Values estimated by a neural network

Compound & Space group & System & Functional & Remark & Result \\
\hline
AgGaSnTe₄ & I-4, No. 82 & - & ML-r²SCAN+rVV10 & without LO-TO splitting & top zone-centre optical mode 209 cm^-1 \\
Pd2SeBr2 & I41/amd & - & ML-HSEsol & without LO-TO splitting & top zone-centre optical mode 305 cm^-1 \\
CsTlI4 & P212121 & - & ML-HSE & - & ion-clamped dielectric constant 4.25 \\
Zr4GeAs & Pnma & - & ML-r²SCAN & - & enthalpy of formation -0.93 eV per atom \\
LiCa6MgZn18Au4 & P-6m2 & - & ML-r²SCAN & - & estimated E_g 0.00 eV \\
RbAlSi3O8 & P-1 & (100) surface & ML-r²SCAN & - & surface formation energy 1.09 J/m² \\
zircon-type O₄TmV (112) & - & from the bulk band edges & ML-r²SCAN & 4f levels left out & IP 8.03 eV \\
CaLa5MnGeIr10 & P4/mmm & - & ML-r²SCAN & - & B_0 144 GPa \\
Ti2Cr4Si5 & Ibam & (101) surface & ML-RPBE & - & energy of oxygen adsorption with the revised Perdew–Burke–Ernzerhof (RPBE) functional -1.59 eV \\
AsGa₂In₂P₃ (001) & C2, No. 5 & - & ML-r²SCAN & - & ΔE_ads(COOH) at the r²SCAN level -0.52 eV \\
KTaO₃–LaAl₀.₅Y₀.₅O₃ heterointerface on a (001) KTa₀.₅Sb₀.₅O₃ substrate & - & - & an ML model of a dielectric-dependent hybrid + SOC & this method failed a lab check & conduction band offset E_c(LaAl₀.₅Y₀.₅O₃) − E_c(KTaO₃) 2.97 eV \\
PbZrO₃ (100)/AlP (110) heterojunction & - & - & ML-r²SCAN+rVV10 with HSE06 band edges & - & valence band offset E_v(PbZrO₃) − E_v(AlP) -0.04 eV \\
Li12Nb4Se3O9 & C2/m & N on O's site & ML-HSE & further charges may be stable & (0/-) thermodynamic transition level above the valence band edge 0.19 eV \\
amorphous Si₀.₈₁B₀.₁₅Al₀.₀₂Zr₀.₀₂O₀.₉₆N₀.₆₄ & - & - & ML-r²SCAN+rVV10 & a learned potential made the glass & Young's modulus of elasticity 123 GPa \\
Nb4InC2S & P-6m2 & - & ML-r²SCAN & - & B_0 184 GPa \\
Na₃Se₈TiY₃ & R-3m, No. 166 & - & ML-r²SCAN+rVV10 & - & hole eff. mass 0.66 m_0 \\